# Learned estimates of DFT results

Y<sub>6</sub>Zr<sub>5</sub>MoW<sub>3</sub>C<sub>11</sub> (space group C222) was studied in ML-r²SCAN, where its density equals 7.35 g/cm³.

Within ML-r²SCAN, Al2CrFeGe4 (space group C2/m) is found to have a density of 5.91 g/cm³.

intermetallic MgRh<sub>5</sub> (space group Cmmm) was studied in ML-OFR2, where its density equals 10.7 g/cm³.

MnGa2Si3 (space group Pmm2) was studied in ML-r²SCAN, where its density equals 4.58 g/cm³.

Within ML-r²SCAN, intermetallic SrNiAgAl<sub>5</sub> (space group Imm2) is found to have a density of 4.34 g/cm³.

Within ML-r²SCAN, Na2LiIrH6 (space group P-3m1) is found to have a density of 3.55 g/cm³.

Within ML-r²SCAN, intermetallic Ca<sub>3</sub>AuZn<sub>2</sub> (space group P4/mmm) is found to have a density of 5.15 g/cm³.

the nickel palladium indium carbide NiPd<sub>2</sub>InC (space group P4/mmm) was studied in ML-r²SCAN, where its density equals 9.9 g/cm³.